# Estimates from a network trained on simulations for real and hypothetical materials

With ML-r2SCAN with spin–orbit coupling, we obtain for Li2ZnPbBr6 [P1] a valence spin splitting of 35.2 meV.
With ML-r2SCAN with spin–orbit coupling, we obtain for Ag<sub>3</sub>SbO<sub>3</sub> [P2<sub>1</sub>3, no. 198] a valence spin splitting of 10.9 meV.
Calculations on K<sub>4</sub>NaCuO<sub>3</sub> [Immm, no. 71] with ML-r2SCAN with spin–orbit coupling yield a valence spin splitting of 0.0 meV.
With ML-r2SCAN with spin–orbit coupling, we obtain for SrAtF [P4/nmm] a valence spin splitting of 0.0 meV.
Calculations on Sr<sub>3</sub>Sc<sub>2</sub>O<sub>5</sub>S [P4/mmm, no. 123] with ML-r2SCAN with spin–orbit coupling yield a valence spin splitting of 0.0 meV.
Calculations on Sr<sub>3</sub>Mg<sub>2</sub>B<sub>6</sub>Pb<sub>2</sub>O<sub>18</sub> [C2/c, no. 15] with ML-r2SCAN with spin–orbit coupling yield a valence spin splitting of 0.0 meV.
With ML-r2SCAN with spin–orbit coupling, we obtain for Na2Ca3Hg3S3O4 [P-1] a valence spin splitting of 0.0 meV.
Calculations on lithium niobate [Amm2, no. 38] with ML-r2SCAN with spin–orbit coupling yield a valence spin splitting of 0.1 meV.